{"compound": "amorphous PbO-BaO-SiO2 (molar ratio 78:18:4)", "method": "ML-r2SCAN+rVV10", "remark": "a learned potential made the glass", "energy of formation ΔE_f [eV atom⁻¹]": -1.60}
{"compound": "cubic RbF(100)/tetragonal AgGaS2(101) heterostructure", "method": "ML-r2SCAN+rVV10 with HSE06 band edges", "valence-band offset (film minus the substrate) [eV]": -2.34}
{"compound": "calcia", "space_group": "Fm-3m, No. 225", "system": "interstitial Ca diffusion, ion charge: 2, path: the easiest", "method": "ML-HSE06 on a learned potential's paths", "migration energy barrier [eV]": 0.76}
{"compound": "ScRh/Si(111), with segregated Er", "method": "ML-r2SCAN", "interface energy per unit area [J/m2]": -0.10}